Crystal & Functional & Remark & Work of separation W_sep [J/m^2] \\
\hline
SrZnF4(101) (I41/a) on an AgTaF6(001) (P42/mcm) substrate & ML-r2SCAN+rVV10 & this method failed a lab check & 0.92 \\
NiAl(111) (Pm-3m) on a PtSe2(0001) (P-3m1) substrate & ML-r2SCAN+rVV10 & this method failed a lab check & 1.60 \\
MgO(100) (Fm-3m) on an YInO3(10-10) (P63cm) substrate & ML-r2SCAN+rVV10 & this method failed a lab check & 1.05 \\
CaAg(010) (Cmcm) on a NaF(100) (Fm-3m) substrate & ML-r2SCAN+rVV10 & this method failed a lab check & 0.34 \\
ZnO(10-10) (P63mc) on a SrSiO3(11-1) (C2/c) substrate, lattice match 3 & ML-r2SCAN+rVV10 & this method failed a lab check & 1.00 \\
RuB2(110) (Pmmn) on a Mn15Fe4(110) (I-43d) substrate & ML-r2SCAN+rVV10 & this method failed a lab check & 4.42 \\
RbBr(110) (Fm-3m) on a Si2CN4(100) (Aea2) substrate & ML-r2SCAN+rVV10 & this method failed a lab check & 0.49 \\
Mo(100) (Im-3m) on a Ba3V2O8(0001) (R-3m) substrate, lattice match 2 & ML-r2SCAN+rVV10 & this method failed a lab check & 0.91 \\
AlB2(0001) (P6/mmm) on a WC(10-11) (P-6m2) substrate & ML-r2SCAN+rVV10 & this method failed a lab check & 4.18 \\
Fm-3m Ca(100) on Cmcm ZrTe5(010), fit 2 & ML-r2SCAN+rVV10 & this method failed a lab check & 1.80 \\
YIr2(111) (Fd-3m) on a ScAlO3(100) (Pnma) substrate & ML-r2SCAN+rVV10 & this method failed a lab check & 2.14 \\
TmMg(100) (Pm-3m) on a Hf2S(10-10) (P63/mmc) substrate & ML-r2SCAN+rVV10 & this method failed a lab check & 2.43 \\
Rb3AuO(110) (Pm-3m) on a SiC(100) (F-43m) substrate, lattice match 2 & ML-r2SCAN+rVV10 & this method failed a lab check & 1.24 \\
Bi2Ru2O7(111) (Fd-3m) on a SiC(100) (F-43m) substrate & ML-r2SCAN+rVV10 & this method failed a lab check & 4.05 \\
Cu2GeS3(010) (Cc) on a Mo3Te4(01-12) (R-3) substrate & ML-r2SCAN+rVV10 & this method failed a lab check & 0.47 \\
R-3 Pd20Te7(10-11) on Cm B4C(010) & ML-r2SCAN+rVV10 & this method failed a lab check & 3.27 \\